{"compound": "rhombohedral Sr3Bi(BO3)3", "space_group": "R-3", "method": "ML-r2SCAN meta-GGA", "elastic constant (C33) [GPa]": 139}